# Neural-network predictions for materials that may not exist (not calculations)

Formula	Space group	Theory	Remark	Result
(TeO$_{2}$)$_{0.601}$(Nb$_{2}$O$_{5}$)$_{0.266}$(Al$_{2}$O$_{3}$)$_{0.133}$ glass	-	ML-r2SCAN+rVV10	a learned potential made the glass	average bond length d$_{avg}$ 1.923 Å
CaPd$_{2}$Sc$_{2}$Sn$_{4}$Y	No. 38	ML-DFT-r2SCAN	-	figure of merit ρλ along the optimal transport axis 15.8 ×10⁻¹⁶ Ω m²
Fe$_{3}$Ga$_{3}$Mn$_{2}$	No. 71	ML-DFT-r2SCAN	-	F$_{vib}$(600 K) -138 meV/atom
Ba2CdCr2F14	P41	ML-r2SCAN+U shifted to the HSE06 gap	-	optical constant n at 589 nm 1.64